These calculated values have been blurred a little, so none is exact.

Based on approximate DFT-HSE06, the transition level below conduction band (+2/+1) for a Si–vacancy defect pair (Si_Ga–V_As) in CuAu-I ordered InGaAs2 (P-4m2, ordered mixed crystal) is estimated at 0.28 eV.
Approximate DFT-r2SCAN predicts the top of the highest hop in which the guest moves for diffusion of Al-site Ge via Al vacancies in aluminium nitride (AlN) (charge state -2) to be 2.73 eV.
Approximate DFT-r2SCAN upper bound on the migration barrier (in all three dimensions) for N migration by the vacancy mechanism in SnO2 (P42/mnm, rutile, on O's site, paired with a vacancy of O, charge +1): about 2.58 eV.
For a Ge–O defect pair (Ge_La–O_i) in hexagonal lanthanum sesquioxide, the approximate DFT-r2SCAN binding energy (positive if they attract) (Ge_La(+1) + O_i(0) → Ge_La–O_i(+1)) is about -0.45 eV.
The solute-vacancy binding energy (positive if they attract) that approximate DFT-r2SCAN assigns to diffusion of Ta-site Ru via Ta vacancies in bcc elemental tantalum (Im-3m) is 0.30 eV.
For the work of separation of ThRh3(100) grown on W2B(211), approximate r2SCAN+rVV10 yields 5.73 J/m².
The predicted binding energy (positive if they attract) (As_Te(-1) + H_i(+1) → As_Te–H_i(0)) for an As–H defect pair (As_Te–H_i) in cadmium(II) telluride (CdTe), using approximate DFT-r2SCAN, is 0.77 eV.
For a system consisting of diffusion of Nb-site Pt via Nb vacancies in columbium (Nb), the approximate DFT-r2SCAN activation energy of diffusion is 4.26 eV.
Using approximate DFT-r2SCAN, we find that the lowest energy found relative to the nearest pair (charge -1, 5.06 Å apart) for a N–vacancy defect pair (N_S–V_W) in 2H-tungsten(IV) sulfide is -0.74 eV.
Question: For diffusion of In-site Al via In vacancies in indium monophosphide (InP) (charge state -3), what is the migration barrier (in all three dimensions) in approximate DFT-HSE06? Answer: about 2.69 eV.
The predicted segregation energy (from the interior of GaAs) for the fluorine interstitial at the interface between In0.5Ga0.5P and the GaAs(001) substrate (1.56·10¹⁴ at./cm²), using approximate DFT-r2SCAN, is about -0.24 eV.
For the transition level below conduction band (0/-2) for a Ba–Mg defect pair (Ba_Hf–Mg_Hf) in monoclinic hafnium(IV) oxide (remark: the host may rearrange around Ba_Hf–Mg_Hf(0); the host may rearrange around Ba_Hf–Mg_Hf(-2)), the approximate DFT-HSE06 value is 4.62 eV.
Estimated work of separation for a film of AgMg(110) on NiGe(210) (approximate r2SCAN+rVV10): 1.87 J/m².
The approximate DFT-HSE06 data give the binding energy (positive if they attract) (between neutral defects) for a Ge–Si defect pair (Ge_Ga–Si_Ga) in gallium mononitride (GaN) as about -0.61 eV.
The approximate DFT-HSE06 binding energy (positive if they attract) (between neutral defects) for a Ge–Mg defect pair (Ge_Si–Mg_Si) in β-trisilicon tetranitride (P63/m) is about 0.4 eV.
Here the electron barrier from the first layer into the second for the InGaAs (In content 43.75%)–InAlAs (In content 37.5%) heterointerface grown on AlP0.6875Sb0.3125(001) is given by approximate HSE06 with spin–orbit coupling as 0.58 eV.
The approximate DFT-r2SCAN data give the migration barrier (within the (0 0 1) plane) for diffusion of N-site As via N vacancies in aluminium nitride (AlN) (charge state +1) as 5.6 eV.
